amorphous Nb20.4Te9.6O70.1 by ML-r²SCAN with HSE06's shift (remark: a learned potential made the glass; this method failed a lab check) => estimated optical gap E_opt from Tauc extrapolation 3.80 eV
amorphous Hf53Zr34Al13 oxide by ML-r²SCAN with HSE06's shift (remark: a learned potential made the glass; this method failed a lab check) => estimated optical gap E_opt from Tauc extrapolation 5.30 eV
amorphous Y41.1B1.7O42.9N14.3 by ML-r²SCAN with HSE06's shift (remark: a learned potential made the glass; this method failed a lab check) => estimated optical gap E_opt from Tauc extrapolation 3.36 eV
amorphous Y17.2Si16.8B5.1O48.7N12.2 by ML-r²SCAN with HSE06's shift (remark: a learned potential made the glass; this method failed a lab check) => estimated optical gap E_opt from Tauc extrapolation 4.99 eV
amorphous Hf65Mg20Mo15 oxide by ML-r²SCAN with HSE06's shift (remark: a learned potential made the glass; this method failed a lab check) => estimated optical gap E_opt from Tauc extrapolation 4.01 eV
amorphous In22.3Si8.1Ga8.1O61.6 by ML-r²SCAN with HSE06's shift (remark: a learned potential made the glass; this method failed a lab check) => estimated optical gap E_opt from Tauc extrapolation 2.85 eV
amorphous B34.4Ge2.8Ca2.8O60 by ML-r²SCAN with HSE06's shift (remark: a learned potential made the glass; this method failed a lab check) => estimated optical gap E_opt from Tauc extrapolation 6.72 eV
amorphous Hf66Zr18Al16 oxide by ML-r²SCAN with HSE06's shift (remark: a learned potential made the glass; this method failed a lab check) => estimated optical gap E_opt from Tauc extrapolation 5.38 eV
amorphous Ta19.7Al4.9Y4.9Ba3.3O67.2 by ML-r²SCAN with HSE06's shift (remark: a learned potential made the glass; this method failed a lab check) => estimated optical gap E_opt from Tauc extrapolation 4.90 eV
amorphous Si20Te46S34 by ML-r²SCAN with HSE06's shift (remark: a learned potential made the glass; this method failed a lab check) => estimated optical gap E_opt from Tauc extrapolation 0.85 eV
amorphous Hf30.82Mg2.74Si0.68O65.75 by ML-r²SCAN with HSE06's shift (remark: a learned potential made the glass; this method failed a lab check) => estimated optical gap E_opt from Tauc extrapolation 5.52 eV
amorphous Y18.6Al13La5.5Zr2.4O60.5 by ML-r²SCAN with HSE06's shift (remark: a learned potential made the glass; this method failed a lab check) => estimated optical gap E_opt from Tauc extrapolation 5.54 eV
amorphous Zr18Hf8.7Ti6.7O66.7 by ML-r²SCAN with HSE06's shift (remark: a learned potential made the glass; this method failed a lab check) => estimated optical gap E_opt from Tauc extrapolation 4.41 eV
amorphous Si32Al30Na24Mg14 oxide by ML-r²SCAN with HSE06's shift (remark: a learned potential made the glass; this method failed a lab check) => estimated optical gap E_opt from Tauc extrapolation 5.60 eV
amorphous Zr53Pb26Al21 oxide by ML-r²SCAN with HSE06's shift (remark: a learned potential made the glass; this method failed a lab check) => estimated optical gap E_opt from Tauc extrapolation 3.85 eV
amorphous antimony-phosphorus-tellurium-sulfur (57 at.% Sb, 4 at.% P, 16 at.% Te and 23 at.% S) by ML-r²SCAN with HSE06's shift (remark: a learned potential made the glass; this method failed a lab check) => estimated optical gap E_opt from Tauc extrapolation 0.48 eV
amorphous P71B29 oxide by ML-r²SCAN with HSE06's shift (remark: a learned potential made the glass; this method failed a lab check) => estimated optical gap E_opt from Tauc extrapolation 7.51 eV
amorphous B16.8Si12Nb8.6O46.3N16.3 by ML-r²SCAN with HSE06's shift (remark: a learned potential made the glass; this method failed a lab check) => estimated optical gap E_opt from Tauc extrapolation 3.71 eV
amorphous Zr92Al8 oxynitride with 30% N by ML-r²SCAN with HSE06's shift (remark: a learned potential made the glass; this method failed a lab check) => estimated optical gap E_opt from Tauc extrapolation 3.41 eV
amorphous germanium-silicon-phosphorus-sulfur (25 at.% Ge, 11 at.% Si, 10 at.% P and 54 at.% S) by ML-r²SCAN with HSE06's shift (remark: a learned potential made the glass; this method failed a lab check) => estimated optical gap E_opt from Tauc extrapolation 1.67 eV
amorphous Y26Ga14O60 by ML-r²SCAN with HSE06's shift (remark: a learned potential made the glass; this method failed a lab check) => estimated optical gap E_opt from Tauc extrapolation 4.73 eV
amorphous Pb19.3B17Y9.7O43.2N10.8 by ML-r²SCAN with HSE06's shift (remark: a learned potential made the glass; this method failed a lab check) => estimated optical gap E_opt from Tauc extrapolation 3.17 eV
amorphous Al12.4In12Ga9W4.1O62.5 by ML-r²SCAN with HSE06's shift (remark: a learned potential made the glass; this method failed a lab check) => estimated optical gap E_opt from Tauc extrapolation 3.82 eV
amorphous La25.6Al8.9Ti2.7Nb1.6O61.2 by ML-r²SCAN with HSE06's shift (remark: a learned potential made the glass; this method failed a lab check) => estimated optical gap E_opt from Tauc extrapolation 4.81 eV
amorphous tungsten-tellurium-selenium (26 at.% W, 60 at.% Te and 14 at.% Se) by ML-r²SCAN with HSE06's shift (remark: a learned potential made the glass; this method failed a lab check) => estimated optical gap E_opt from Tauc extrapolation 1.18 eV
glassy Si–B–Zr–O (23.5 at.% Si, 10.5 at.% B, 1.1 at.% Zr and 64.9 at.% O) by ML-r²SCAN with HSE06's shift (remark: a learned potential made the glass; this method failed a lab check) => estimated optical gap E_opt from Tauc extrapolation 6.76 eV
amorphous Ti12.9Ta9.6Te7.1La2.6O67.8 by ML-r²SCAN with HSE06's shift (remark: a learned potential made the glass; this method failed a lab check) => estimated optical gap E_opt from Tauc extrapolation 3.98 eV
amorphous Si81Al13P6 oxynitride with 46% N by ML-r²SCAN with HSE06's shift (remark: a learned potential made the glass; this method failed a lab check) => estimated optical gap E_opt from Tauc extrapolation 5.29 eV
amorphous Al40Zr3O38.7N18.2 by ML-r²SCAN with HSE06's shift (remark: a learned potential made the glass; this method failed a lab check) => estimated optical gap E_opt from Tauc extrapolation 4.33 eV
amorphous gallium-aluminum-tellurium (23 at.% Ga, 23 at.% Al and 54 at.% Te) by ML-r²SCAN with HSE06's shift (remark: a learned potential made the glass; this method failed a lab check) => estimated optical gap E_opt from Tauc extrapolation 1.28 eV
amorphous Sn24.1W5.1Ga2.9O67.9 by ML-r²SCAN with HSE06's shift (remark: a learned potential made the glass; this method failed a lab check) => estimated optical gap E_opt from Tauc extrapolation 3.14 eV
amorphous Ni53Ti47 oxide by ML-r²SCAN with HSE06's shift (remark: a learned potential made the glass; this method failed a lab check) => estimated optical gap E_opt from Tauc extrapolation 3.93 eV